Output of a DFT surrogate for materials that may not exist (not calculations):

Formula, Symmetry, Theory, High-frequency dielectric constant ε∞
Ca1 F27 Mg1 Mn7 Mo3, P-31c, ML-HSE06 hybrid DFT, 2.3